Estimated by a model fitted to DFT

| Crystal | Symmetry | Case | Functional | Result |
|---|---|---|---|---|
| Si2N2O | Cmc21 | As migration by the interstitial mechanism, orthorhombic, charge +3 | ML-estimated r2SCAN | activation energy for migration 0.98 eV |
| rock-salt ZrN | - | Re on N moving with a neighbouring V_N | estimated r2SCAN | migration barrier 3.84 eV |
| SiC | P63mc | Nb migration by the vacancy mechanism, 4H, on Si's site, paired with a vacancy of Si, charge 0 | surrogate r2SCAN | migration barrier 5.12 eV |
| ZnTe | F-43m | vacancy-mediated Se diffusion, zinc-blende, on Te's site, paired with a vacancy of Te, charge 0 | ML-r2SCAN | hopping barrier for long-range diffusion 2.05 eV |
| ZrO2 | P21/c, #14 | migration of the vanadium interstitial, monoclinic, +3 charge state | ML-r2SCAN | migration barrier 2.35 eV |
| Si | Fd-3m | interstitial W diffusion, diamond-cubic, charge 0 | estimated HSE06 | migration barrier 2.24 eV |
| zinc-blende GaSb | - | Sc interstitial, q = +3 | ML-r2SCAN | hopping barrier for long-range diffusion 1.23 eV |
| Al2O3 | C2/m | Co migration by the interstitial mechanism, θ-phase, charge +2 | surrogate HSE06 | migration barrier 0.45 eV |